{"compound": "NaSr3GaP8", "space_group": "Cmce", "system": "at 300 K", "method": "ML-r²SCAN", "isotopically pure lattice thermal conductivity [W/(m K)]": 1.48}
{"compound": "Cd2Si2SbP3", "space_group": "C2", "system": "at 300 K", "method": "ML-r²SCAN", "isotopically pure lattice thermal conductivity [W/(m K)]": 8.4}
{"compound": "CuSi2O5", "space_group": "Pmma", "system": "at 300 K", "method": "ML-r²SCAN+U", "isotopically pure lattice thermal conductivity [W/(m K)]": 6.8}
{"compound": "LiSrInF6", "space_group": "P-31c", "system": "temperature: 300", "method": "ML-r²SCAN", "mean lattice thermal conductivity with one isotope of each element at 300 K by the Boltzmann equation in r2SCAN [W/(m K)]": 2.09}
{"compound": "In4Te7Se3", "space_group": "P2/m", "system": "at 300 K", "method": "ML-r²SCAN+rVV10", "isotopically pure lattice thermal conductivity [W/(m K)]": 1.22}
{"compound": "ZnGaAlTe4", "space_group": "P21/c", "method": "ML-r²SCAN", "mean lattice thermal conductivity with one isotope of each element at 300 K by the Boltzmann equation in r2SCAN [W/(m K)]": 4.3}
{"compound": "In2Si2GeN6", "space_group": "R-3c", "system": "at 300 K", "method": "ML-r²SCAN", "isotopically pure lattice thermal conductivity [W/(m K)]": 20.9}
{"compound": "Ca3SrTe4", "space_group": "R-3m", "system": "temperature: 300", "method": "ML-r²SCAN", "mean lattice thermal conductivity with one isotope of each element at 300 K by the Boltzmann equation in r2SCAN [W/(m K)]": 6.0}
{"compound": "calcium pyroborate", "space_group": "Cmmm", "system": "at 300 K", "method": "ML-r²SCAN", "isotopically pure lattice thermal conductivity [W/(m K)]": 4.9}
{"compound": "Ba3P2Te6", "space_group": "R-3c", "system": "temperature: 300", "method": "ML-r²SCAN", "mean lattice thermal conductivity with one isotope of each element at 300 K by the Boltzmann equation in r2SCAN [W/(m K)]": 0.33}
{"compound": "NaInTi2O6", "space_group": "P4/mbm", "method": "ML-r²SCAN", "mean lattice thermal conductivity with one isotope of each element at 300 K by the Boltzmann equation in r2SCAN [W/(m K)]": 3.5}
{"compound": "LiBO2", "space_group": "Pna21", "system": "temperature: 300", "method": "ML-r²SCAN", "mean lattice thermal conductivity with one isotope of each element at 300 K by the Boltzmann equation in r2SCAN [W/(m K)]": 40}
{"compound": "cadmium selenide", "space_group": "P6_3mc", "system": "temperature: 300", "method": "ML-r²SCAN", "mean lattice thermal conductivity with one isotope of each element at 300 K by the Boltzmann equation in r2SCAN [W/(m K)]": 6.0}
{"compound": "Cd2MoWO8", "space_group": "P-6", "system": "temperature: 300", "method": "ML-r²SCAN", "mean lattice thermal conductivity with one isotope of each element at 300 K by the Boltzmann equation in r2SCAN [W/(m K)]": 1.62}
{"compound": "Sn3GeTe4", "space_group": "R3m", "system": "at 300 K", "method": "ML-r²SCAN+rVV10", "isotopically pure lattice thermal conductivity [W/(m K)]": 1.89}
{"compound": "Li2NpO4", "space_group": "Pnma", "system": "temperature: 300", "method": "ML-r²SCAN", "mean lattice thermal conductivity with one isotope of each element at 300 K by the Boltzmann equation in r2SCAN [W/(m K)]": 3.7}